Output of a DFT surrogate for possibly hypothetical materials

| formula | symmetry | case | functional | remark | result |
|---|---|---|---|---|---|
| RePt (01-18) | R-3m, No. 166 | - | ML-RPBE | - | E_ad of O using RPBE -0.52 eV |
| In0.5Ga0.5As/Cd0.8125Mg0.1875S0.8125Te0.1875 on In0.375Al0.625As(001) | - | - | ML-HSE06 + spin-orbit coupling | this method failed a lab check | barrier height for holes going from In0.5Ga0.5As to Cd0.8125Mg0.1875S0.8125Te0.1875 0.91 eV |
| rhombohedral KLaS2 (0001)/cubic C (110) heterostructure | - | - | ML-r²SCAN+rVV10 with HSE06 band edges | - | barrier height for holes going from KLaS2 to C 1.67 eV |
| melt-quenched amorphous (SiO2)0.693(Al2O3)0.157(P2O5)0.15 | - | - | ML-r²SCAN+rVV10 | a learned potential made the glass | per-atom formation energy -2.85 eV per atom |
| CrRh5As | P4/mmm, No. 123 | - | ML-DFT-r2SCAN | - | shear modulus 108 GPa |
| Al0.1875Ga0.8125N/In0.125Ga0.875N on Mg0.125Zn0.875O(0001) | - | - | ML-HSE06 + spin-orbit coupling | this method failed a lab check | barrier height for electrons going from Al0.1875Ga0.8125N to In0.125Ga0.875N -0.51 eV |
| Nb2V11SbN6 (110) | Cmm2, No. 35 | - | ML-DFT-r2SCAN | - | work function Φ 3.93 eV |
| cubic TmMg (110) with a tetragonal Sn (101) overlayer | - | - | ML-r²SCAN+rVV10 | this method failed a lab check | ideal work of separation 2.16 J m-2 |
| BiYO3/CaSnO3 on LaScO3(001) | - | - | an ML model of a dielectric-dependent hybrid + spin-orbit coupling | this method failed a lab check | barrier height for electrons going from BiYO3 to CaSnO3 -0.87 eV |
| tetragonal Cu2ZnSnS4 (100) with a cubic Ar (100) overlayer | - | - | ML-r²SCAN+rVV10 | this method failed a lab check | ideal work of separation 0.12 J m-2 |
| orthorhombic FeAs2 (101)/orthorhombic CaCl2 (010) heterostructure | - | - | ML-r²SCAN+rVV10 with HSE06 band edges | - | barrier height for holes going from FeAs2 to CaCl2 3.16 eV |
| Lu2GaSi2 | P4/mbm, No. 127 | - | ML-DFT-r2SCAN | - | intrinsic resistivity at 300 K 30.8 uOhm cm |
| silver bismuth sulfide | P3_121, No. 152 | S-on-Bi antisite defect | ML-r²SCAN+rVV10 with HSE06 band edges | further charges may be stable | (+/0) defect level above the top of the valence band 0.43 eV |
| antimony phosphide | F-43m, No. 216 | P interstitial | ML-DFT-HSE06 | further charges may be stable | (0/−) defect level above the top of the valence band 0.30 eV |
| Cs2AuICl6 (101) | I4/mmm, No. 139 | from the bulk band edges | ML-DFT-HSE06 | - | ionization energy 6.70 eV |
| Si2N2O (010)–Cd (0001) interface | - | - | ML-r²SCAN+rVV10 with HSE06 band edges | - | Schottky barrier height for electrons 4.14 eV |
| Sc2BiSe (210) | Pnma, No. 62 | - | ML-DFT-r2SCAN | - | work function Φ 3.59 eV |
| tetragonal Th2N2Te (103)/tetragonal CuInS2 (110) heterostructure | - | - | ML-r²SCAN+rVV10 with HSE06 band edges | - | barrier height for holes going from Th2N2Te to CuInS2 0.23 eV |
| Mg3Y4S8 | C2/m, No. 12 | - | ML-DFT-r2SCAN | - | Drude plasma frequency 3.39 eV |
| amorphous As42Si35Te21Se2 | - | - | ML-r²SCAN+rVV10 | a learned potential made the glass | Young modulus 34.1 GPa |
| PdSn deposited on AlGaN2 (10-10) | - | - | ML-DFT-r2SCAN | - | energy per unit interface area 2.00 J m-2 |
| Ca6Al4CdPd3 | R3m | - | ML-r²SCAN+rVV10 | - | shear modulus 22.3 GPa |
| melt-quenched amorphous (TiO2)0.883(Y2O3)0.117 | - | - | ML-r²SCAN with HSE06's shift | a learned potential made the glass; this method failed a lab check | estimated optical gap E_opt from Tauc extrapolation 4.14 eV |
| scandium | P6_3/mmc, No. 194 | dilute Ni dopant | ML-DFT-r2SCAN | - | enthalpy of dissolution of the solute from its elemental form 0.14 eV |
| MgCuGa | P-62m, No. 189 | - | ML-DFT-r2SCAN | - | Drude plasma frequency 6.27 eV |
| Ba3HfO5 | P4/mmm, No. 123 | - | ML-DFT-r2SCAN | - | static k value 33.7 |
| Ti3GaB6C3 | P4mm, No. 99 | - | ML-DFT-PBEsol | - | bulk modulus K 233 GPa |
| post-aragonite barium carbonate | - | S on the O site | ML-r²SCAN with HSE06 band edges | further charges may be stable | (+/0) defect level above the top of the valence band 0.95 eV |
| TiTe2/InSe monolayer | - | - | ML-r²SCAN+rVV10 with HSE06 band edges | this method failed a lab check | Schottky barrier height for electrons 0.92 eV |
| P212121 BaGeO3(001) on P-4m2 Si3Ge(112) [diamond structure (110)] | - | - | ML-r²SCAN+rVV10 with HSE06 band edges | - | barrier height for holes going from BaGeO3 to Si3Ge -4.27 eV |
| bilayer SnNI | - | - | ML-r²SCAN+rVV10 | this method failed a lab check | W_sep 0.234 J m-2 |
| Bi2FeSbO8 | I4/mmm, No. 139 | O diffusion via vacancies, path: the easiest | ML-r²SCAN on a learned potential's paths | - | activation energy for migration 0.90 eV |